Estimates for ideal, clean interfaces

Q: What does ML-estimated r2SCAN+rVV10 give for a cubic Ti2C (100)/hexagonal Os (10-10) junction?
A: The work of separation is 4.73 J/m2.

Q: What does ML-estimated r2SCAN+rVV10 give for an orthorhombic ZrGe2 (010)/monoclinic Cu2GeSe3 (010) junction (remark: this method failed a lab check: work of separation)?
A: The work of separation is 1.83 J/m2.

Q: What does ML-estimated r2SCAN+rVV10 give for the CrB-structured NbB (111)/Li (110) interface (remark: this method has passed no lab check, and failed one on pairs that react)?
A: The work of separation is 2.16 J/m2.

Q: What does ML-estimated r2SCAN+rVV10 give for Ca(111) on GaN(11−20) (wurtzite structure) (remark: this method failed its lab check)?
A: The work of separation is 2.14 J/m2.

Task: estimate the ML-estimated r2SCAN+rVV10 result for Pm-3m SrTl(110) on Pnnm CrB4(100).
Answer: work of separation 2.35 J/m2

Q: What does ML-estimated r2SCAN+rVV10 give for a monoclinic Pt3Si (11-1)/rhombohedral Tl2O (0001) junction (remark: this method failed a lab check: work of separation)?
A: The work of separation is 1.21 J/m2.

Q: What does ML-estimated r2SCAN+rVV10 give for a cubic Pt (111)/cubic SiC2N4 (110) junction (remark: this method failed a lab check: work of separation)?
A: The work of separation is 0.4 J/m2.

Task: estimate the ML-estimated r2SCAN+rVV10 result for a cubic RuAl (110)/cubic YRh2 (110) junction.
Answer: work of separation 4.04 J/m2

Task: estimate the ML-estimated r2SCAN+rVV10 result for a cubic K (111)/trigonal CaMg2As2 (0001) junction (remark: this method failed a lab check: work of separation).
Answer: work of separation 0.36 J/m2

Q: What does ML-estimated r2SCAN+rVV10 give for a hexagonal V2AlC (0001)/orthorhombic CuSe2 (010) junction?
A: The work of separation is 3.22 J/m2.

Q: What does ML-estimated r2SCAN+rVV10 give for the ζ-Fe2N-structured Mo2C (110)/Pd (111) interface (remark: this method has passed no lab check, and failed one on pairs that react)?
A: The work of separation is 4.21 J/m2.

Task: estimate the ML-estimated r2SCAN+rVV10 result for I-42d AgGaTe2(110) on P42/mnm MgH2(100).
Answer: work of separation 0.56 J/m2

Task: estimate the ML-estimated r2SCAN+rVV10 result for a hexagonal Mg (0001)/monoclinic Ba2Bi2O5 (011) junction (remark: this method failed a lab check: work of separation).
Answer: work of separation 0.77 J/m2

Task: estimate the ML-estimated r2SCAN+rVV10 result for a hexagonal Ti5Si3 (10-11)/cubic LiI (111) junction (remark: this method failed a lab check: work of separation).
Answer: work of separation 0.92 J/m2

Task: estimate the ML-estimated r2SCAN+rVV10 result for a tetragonal RuO2 (110)/orthorhombic AlGaN2 (110) [wurtzite (10-10)] junction (remark: this method failed a lab check: work of separation).
Answer: work of separation 1.75 J/m2

Q: What does ML-estimated r2SCAN+rVV10 give for an orthorhombic Ba2ZnAs2 (010)/tetragonal BaS3 (100) junction?
A: The work of separation is 0.92 J/m2.